At the ML-r²SCAN level, GeSb4Se4O4 (F-43m) (remark: without LO-TO splitting) shows a highest optical phonon frequency at Γ of 624 cm-1.
According to ML-r²SCAN, Ti4La4BaTe15 (P3c1) (remark: without LO-TO splitting) has a highest optical phonon frequency at Γ of 250 cm-1.
According to ML-r2SCAN+U+rVV10, RbFeCl4 (Pnna) (remark: without LO-TO splitting) has a highest optical phonon frequency at Γ of 395 cm-1.
According to ML-r2SCAN+U+rVV10, USrKBr6 (P-31c) (remark: without LO-TO splitting) has a highest optical phonon frequency at Γ of 179 cm-1.
At the ML-r²SCAN level, WTl2O6 (P-1) (remark: without LO-TO splitting) shows a highest optical phonon frequency at Γ of 847 cm-1.
At the ML-r2SCAN+rVV10 level, AlTiAs2 (P3m1) (remark: without LO-TO splitting) shows a highest optical phonon frequency at Γ of 368 cm-1.
At the ML-HSE06+D3 level, Bi4O2TeSeS2 (Cm) (remark: without LO-TO splitting) shows a highest optical phonon frequency at Γ of 465 cm-1.
At the ML-r²SCAN level, Tl2La4O4Te3 (I4/mmm) (remark: without LO-TO splitting) shows a highest optical phonon frequency at Γ of 446 cm-1.
According to ML-r2SCAN+rVV10, Sn2KBr5 (I4/mcm) (remark: without LO-TO splitting) has a highest optical phonon frequency at Γ of 176 cm-1.
According to ML-r2SCAN+rVV10, K2NiF4-type potassium tetrafluoromanganate(II) (remark: without LO-TO splitting) has a highest optical phonon frequency at Γ of 426 cm-1.
At the ML-r²SCAN level, AgRbCsF4 (Cmcm) (remark: without LO-TO splitting) shows a highest optical phonon frequency at Γ of 413 cm-1.
At the ML-r2SCAN+rVV10 level, TaO4 (C2/m) (remark: without LO-TO splitting) shows a highest optical phonon frequency at Γ of 1527 cm-1.
At the ML-r2SCAN+rVV10 level, In2SiTe (I-42d) (remark: without LO-TO splitting) shows a highest optical phonon frequency at Γ of 373 cm-1.
According to ML-r²SCAN, Be5Sr2Ba3Si5 (P-62m) (remark: without LO-TO splitting) has a highest optical phonon frequency at Γ of 609 cm-1.
At the ML-r2SCAN+U level, TiSO4 (C2) (remark: without LO-TO splitting) shows a highest optical phonon frequency at Γ of 1080 cm-1.
At the ML-r2SCAN+U level, Si2NiGaCl6 (R3) (remark: without LO-TO splitting) shows a highest optical phonon frequency at Γ of 560 cm-1.